Neural-network predictions for possibly hypothetical materials:

* Si13.3La11.4Al9.5Sr3.8O61.9 glass: ML-DFT-HSE06 (remark: a learned potential made the glass) predicted gap with tail states 5.56 eV
* SiGe (Ge fraction 0.28125)/SiGe (Ge fraction 0.71875) heterostructure grown on Si0.34375Ge0.65625(001): ML-HSE06+SOC (remark: this method failed a lab check) hole barrier from the first layer into the second -0.27 eV
* V-Bi compound V4Bi5 (#139), (310) surface: ML-DFT-r2SCAN surface energy 0.39 J/m²
* CaZrO3/Ba0.5Sr0.5TiO3 heterostructure grown on Y0.5Bi0.5Ga0.75Lu0.25O3(001): an ML model of a dielectric-dependent hybrid+SOC (remark: this method failed a lab check) electron barrier from the first layer into the second -2.20 eV
* Os(0001)/1L-PdSe2: ML-r2SCAN+rVV10 unrelaxed work of separation 3.63 J/m²
* U-Ni-Al compound U3Ni3Al4 (#220), (211) surface: ML-DFT-r2SCAN surface energy 1.67 J/m²
* SmCo2B2 (samarium cobalt boride) (#70): ML-DFT-r2SCAN bulk modulus 185 GPa
* PtRuV8F24 (platinum ruthenium vanadium fluoride) (#35), (100) surface: ML-r2SCAN+rVV10 surface energy 0.78 J/m²
* C22H26O6S (#38): ML-r2SCAN+rVV10 energy of formation -0.23 eV per atom
* MgZr12Sc15Be2Al6 (#160): ML-DFT-r2SCAN bulk modulus 79 GPa
* PbFCl-type LaSF(001)/half-Heusler HoNiSb(100): ML-r2SCAN+rVV10 with HSE06 band edges (remark: 4f levels left out) valence offset (film less substrate) -2.51 eV
* Mg2ZnP2 (magnesium zinc phosphide) (#156), C substitutional on P (C_P): ML-DFT-HSE06 (remark: further charges may be stable) transition level above valence band (0/-1) 0.00 eV
* V(110) on AlN(11−20) (wurtzite structure): ML-r2SCAN+rVV10 with HSE06 band edges electron barrier 2.45 eV
* Pm-3m YAg(100) on P63/mmc K3P(0001): ML-r2SCAN+rVV10 (remark: this method failed a lab check) work of separation 0.71 J/m²
* Ti2Pd on SiGe(001): ML-r2SCAN with HSE06 band edges (remark: this method failed a lab check) electron barrier 0.51 eV
* LaYB2Ru3Rh3 (Pm-3m): ML-DFT-r2SCAN bulk modulus 197 GPa
* Cs3LiSi3Sn3Ge10 (P-1): ML-DFT-r2SCAN bulk modulus 40.3 GPa
* Ca4GaO (Cmcm), (131) surface: ML-DFT-r2SCAN work function 2.74 eV
* spinel MgSc2Te4, (100) surface: ML-r2SCAN+rVV10 surface energy 0.58 J/m²
* tetragonal BiOI(001)/half-Heusler DyNiSb(110) interface: ML-r2SCAN+rVV10 (remark: this method failed a lab check) work of separation 0.54 J/m²
* ZrRu2O5 (Pmn21), Zr and Ru on each other's sites, charge: 0: ML-DFT-r2SCAN energy to exchange two nearby atoms 0.48 eV
* Sm3ScS6 (samarium scandium sulfide) (#11): ML-DFT-r2SCAN electronic permittivity by r2SCAN 6.84
* La2GdMg3NiRh (#166), (10-11) surface: ML-RPBE adsorption energy of H by RPBE -0.60 eV
* NaYTe2 (sodium yttrium telluride) (#166): ML-DD-r2SCANH with spin-orbit coupling predicted band gap 2.05 eV